Task: estimate the ML-r2SCAN+U result for KMgNiAtO6 (space group No. 149).
Answer: effective mass of electrons 0.9 m0

Q: What does ML-r2SCAN+rVV10 give for melt-quenched amorphous H49Si29Co13Al9 (ρ = 1.844 g/cm³) (remark: a learned potential made the glass)?
A: The ΔEf is 0.0 eV atom⁻¹.

Q: What does ML-r²SCAN give for the (110) surface of Sc2Ni (space group Fd-3m)?
A: The surface energy is 1.5 J m⁻².

Task: estimate the ML-r2SCAN+rVV10 result for melt-quenched amorphous 72ZrO2-22.2HfO2-5.8La2O3 (mol%) (remark: a learned potential made the glass).
Answer: ΔEf -3.7 eV atom⁻¹